Estimated by a model fitted to DFT

At the surrogate HSE06 level, the 1NN complex of Cl on the C sublattice with the Sc-on-Si substitution in 4H-SiC [P63mc] shows a pair binding energy for a Fermi level at mid-gap of 2.28 eV.
According to ML-HSE06, the first-neighbour pair formed by a single S atom replacing O and substitutional Cu on the Hf site in monoclinic HfO2 [P21/c] (remark: shallow levels aren't counted) has a transition level above valence band (+1/-1) of 2.5 eV.
According to surrogate HSE06, the nearest-neighbour pair of the Na interstitial and the F-on-O substitution in monoclinic ZrO2 (remark: shallow levels aren't counted) has a +2/0 ionization level above the VBM of 4.81 eV.
At the ML-r2SCAN level, Br(i)^-1 in α-quartz SiO2 shows a rate-limiting migration barrier of 0.3 eV.
At the estimated HSE06 level, Nb substituting for Ge paired with Si on the Ge site in rutile GeO2 [P42/mnm] shows an energy released by the reaction Nb_Ge(+1) + Si_Ge(0) → Nb_Ge–Si_Ge(+1) of 0.11 eV.
According to surrogate HSE06, Fe on In's site next to N on O's site in bixbyite In2O3 has a binding energy (positive if they attract) (Fe_In(0) + N_O(0) → Fe_In–N_O(0)) of 0.35 eV.
At the ML-predicted HSE06 level, sodium replacing an aluminum atom next to silicon replacing an aluminum atom in rhombohedral LaAlO3 (remark: shallow levels aren't counted) shows a 0/-1 charge-state transition energy above the VBM of 0.86 eV.
According to ML-HSE06, Sn replacing an Al atom next to a Cu interstitial in α-Al2O3 (remark: shallow levels aren't counted) has a +3/+2 level, VBM-referenced of 2.14 eV.
At the ML-predicted HSE06 level, Be on In's site next to Ta on In's site in InGaZnO4 [P2/m] (an ordered alloy) shows a neutral complex dissociation energy of 3.07 eV.
At the ML-estimated r2SCAN level, Mn(i)(+1) in ZnSe [F-43m] (zinc-blende) shows a rate-limiting migration barrier of 0.46 eV.
According to surrogate HSE06, a complex of Ba on the Zn site and Te in place of one O atom in zincite (ZnO) has a binding energy (positive if they attract) (Ba_Zn(0) + Te_O(0) → Ba_Zn–Te_O(0)) of 0.11 eV.
According to surrogate HSE06, the C_B-Ta_B pair in h-BN [P63/mmc] has a binding energy of the pair in charge state +2 of -0.32 eV.
At the ML-HSE06 level, one F atom in place of a host O atom directly beside Ta substituting for Zr in Hf0.5Zr0.5O2 in hafnia's polar orthorhombic form, with Hf and Zr in alternate (001) planes (remark: shallow levels aren't counted) shows a transition level above valence band (-3/-4) of 5.46 eV.
According to ML-estimated HSE06, S on N's site next to Y on Al's site in wurtzite AlN has an association energy for S_N(0) + Y_Al(0) → S_N–Y_Al(0) of 0.17 eV.
According to ML-predicted HSE06, Ge on Be's site next to La on Be's site in wurtzite BeO has a binding energy of the -2 complex of 1.91 eV.
At the ML-estimated HSE06 level, interstitial Co adjacent to an extra Li atom between lattice sites in wurtzite GaN shows a charge-neutral pair binding energy of -0.18 eV.